At the ML-HSE06+SOC level, In0.125Al0.875As0.75P0.25/GaAs0.375Sb0.625 on GaAs(001) (remark: this method failed a lab check) shows a conduction band offset (GaAs0.375Sb0.625 relative to In0.125Al0.875As0.75P0.25) of 0.12 eV.
According to ML-HSE06+SOC, the InGaAs (In fraction 0.25)/In0.125Ga0.875P0.8125Sb0.1875 interface (substrate: GaAs(001)) (remark: this method failed a lab check) has a conduction band offset (In0.125Ga0.875P0.8125Sb0.1875 relative to In0.25Ga0.75As) of 0.54 eV.
According to ML-HSE06+SOC, Si0.6875Ge0.1875Sn0.125/Ge on GaAs(001) (remark: this method failed a lab check) has a conduction band offset (Ge relative to Si0.6875Ge0.1875Sn0.125) of 0.28 eV.
At the ML-HSE06+SOC level, the InGaAs (In fraction 0.5)/GaAs interface (substrate: GaAs(001)) (remark: this method failed a lab check) shows a conduction band offset (GaAs relative to In0.5Ga0.5As) of 0.35 eV.